| crystal | space group | functional | estimated band gap [eV] |
|---|---|---|---|
| La4Ga2Se3S6 | R-3, no. 148 | ML-DD-RSH-CAM with spin-orbit coupling | 3.3 |
| Ni2Co3O8 | C2/m, no. 12 | ML-HSE06 hybrid DFT | 0.7 |
| Ag4S2F3 | C2/c, no. 15 | ML-HSE06 hybrid DFT | 0.0 |
| NaScSe2S6 | P-31c, no. 163 | ML-HSE06 hybrid DFT | 2.4 |